Machine-learning estimates, not calculations

## 4H-SiC, Sn_C-Si_i complex
ML-predicted HSE06 results
charge-neutral pair binding energy: 0.61 eV

## monoclinic HfO2, Sn_Hf substitutional defect as a nearest neighbour of a single Lu atom replacing Hf
estimated HSE06 results
remark: shallow levels aren't counted
transition level for -1/-3 relative to the VBM: 4.73 eV